Neural-network predictions for materials that may not exist (not calculations).

## BaNiNp$_2$S$_6$Th$_2$ (P1, triclinic)
ML-r2SCAN results
electrical resistivity at 300 K: 122 μΩ·cm

## ZrBeGe (P63/mmc)
ML-r2SCAN results
electrical resistivity at 300 K: 15 μΩ·cm

## Ge$_4$S$_5$ (P$\bar{3}$m1, trigonal)
ML-r2SCAN results
electrical resistivity at 300 K: 76 μΩ·cm

## Sc2NiSn6 (Cmmm)
ML-r2SCAN results
electrical resistivity at 300 K: 19 μΩ·cm

## Li2PtSi2 (I41/amd)
ML-r2SCAN results
electrical resistivity at 300 K: 24 μΩ·cm

## VPRu2O8 (Cmmm)
ML-r2SCAN results
electrical resistivity at 300 K: 39 μΩ·cm

## Al$_3$HfSi (P4$_2$/nmc, tetragonal)
ML-r2SCAN results
electrical resistivity at 300 K: 15 μΩ·cm

## ordered Hf$_{0.5}$Ti$_{0.5}$Pd$_2$ (C2/m, monoclinic)
ML-r2SCAN results
electrical resistivity at 300 K: 19 μΩ·cm

## Cr$_2$Nb (Fd$\bar{3}$m, cubic)
ML-r2SCAN results
electrical resistivity at 300 K: 54 μΩ·cm

## OsP$_4$Ti (P6/mmm, hexagonal)
ML-r2SCAN results
electrical resistivity at 300 K: 49 μΩ·cm

## Ni$_2$RhZr$_6$ (P3m1, trigonal)
ML-r2SCAN results
electrical resistivity at 300 K: 157 μΩ·cm

## Bi$_{10}$Ca$_2$Rh$_5$Y$_3$ (P4/nmm, tetragonal)
ML-r2SCAN results
electrical resistivity at 300 K: 61 μΩ·cm